Surrogate-model predictions

ML-DFT-HSE06 run on monoclinic HfO2 (P2_1/c), In dopant on a Hf site paired with a Na dopant on a Hf site (remark: shallow levels aren't counted) finished: (0/1-) acceptor level above the valence band = 0.8 eV
ML-estimated DFT-HSE06 run on 4H-CSi, Y dopant on a C site paired with O at an interstitial site (remark: shallow levels aren't counted) finished: (1-/3-) transition level above the valence band = 3.02 eV
surrogate DFT-HSE06 run on θ-Al2O3 (C2/m), P on Al's site next to Zn on Al's site (remark: shallow levels aren't counted) finished: (2+/1+) double donor level above the valence band = 0.06 eV
ML-estimated DFT-HSE06 run on HfO4Zr (Pc), S dopant on an O site paired with F at an interstitial site, alloy in an ordered configuration (remark: shallow levels aren't counted) finished: (5+/3+) transition level above the valence band = 1.29 eV
estimated DFT-HSE06 run on wurtzite GaN (P63mc), Br on N's site next to O on N's site (remark: shallow levels aren't counted) finished: (3+/1+) transition level above the valence band = 2.41 eV